Surrogate-model predictions

crystal	theory	remark	result
film of cubic Ir(111) on rhombohedral BaGeF$_{6}$(11$\bar{2}$0)	ML-predicted r²SCAN+rVV10	this method failed a lab check: work of separation	work of separation per unit area 0.46 J/m^2
film of rhombohedral Pt$_{3}$Te$_{4}$(0001) on cubic BaSe(100)	ML-predicted r²SCAN+rVV10	this method failed a lab check: work of separation	work of separation per unit area 0.44 J/m^2
film of hexagonal Co(0001) on δ-ZnCl$_{2}$(010)	ML-predicted r²SCAN+rVV10	this method failed a lab check: work of separation	work of separation per unit area 0.96 J/m^2
Cmcm V2B3(111) on Cmcm ZrSi(001)	ML-predicted r²SCAN+rVV10	-	work of separation per unit area 2.93 J/m^2
film of cubic ZrB$_{12}$(111) on rosiaite-type PbSb$_{2}$O$_{6}$(11$\bar{2}$0)	ML-predicted r²SCAN+rVV10	this method failed a lab check: work of separation	work of separation per unit area 3.14 J/m^2
Ni(111) on LaAlO3(10−10) (rhombohedral perovskite structure)	ML-predicted r²SCAN+rVV10	this method failed a lab check: a work of adhesion's change between two substrates	interface separation energy 1.34 J/m^2
film of trigonal Zr$_{5}$Te$_{6}$(11$\bar{2}$0) on γ-Sr$_{2}$GeSe$_{4}$(010)	ML-predicted r²SCAN+rVV10	this method failed a lab check: work of separation	work of separation per unit area 0.68 J/m^2
film of hcp Er(10$\bar{1}$0) on orthorhombic YAlO$_{3}$(001)	ML-predicted r²SCAN+rVV10	this method failed a lab check: work of separation	work of separation per unit area 2.43 J/m^2
Pm-3m SrHg(110) on R-3m Cs2O(10-14)	ML-predicted r²SCAN+rVV10	this method failed a lab check: work of separation	work of separation per unit area 0.76 J/m^2
film of hexagonal Tc(10$\bar{1}$1) on fcc Al(111)	ML-predicted r²SCAN+rVV10	-	work of separation per unit area 4.74 J/m^2
film of tetragonal AlInAs$_{2}$(001) [zincblende (100)] on cubic CdS(100)	ML-predicted r²SCAN+rVV10	-	work of separation per unit area 1.76 J/m^2
film of hexagonal Ru(10$\bar{1}$1) on cubic BeS(100)	ML-predicted r²SCAN+rVV10	this method failed a lab check: work of separation	work of separation per unit area 2.25 J/m^2